Ca2GeRuO6 (Pma2) was studied in ML-PBE0, where its formation energy equals -2.13 eV per atom. Ge7H14O6 (C2, no. 5) was studied in ML-HSE06, where its predicted band gap equals 5.28 eV. BaSr2CBi (P4/mmm, no. 123) was studied in ML-r2SCAN, where its shear modulus equals 22.9 GPa. Cs3Ir4As4 (I-43m) was studied in ML-r2SCAN, where its bulk modulus equals 81 GPa. Within ML-r2SCAN+rVV10, MgCdHg3Pb3S8 (C2/c, no. 15) is found to have a formation energy of -0.61 eV per atom. BaSrY2Te2Au2Se4(001) surface (P-1, no. 2) was studied in ML-r2SCAN+rVV10, where its surface energy equals 0.50 J/m². Mg2Co3O8 (P-1, no. 2) was studied in ML-r2SCAN+U, where its shear modulus equals 73 GPa. Within an ML model of a learned potential, amorphous Sb4As6Si3S87 is found to have a density of 2.26 g/cm³.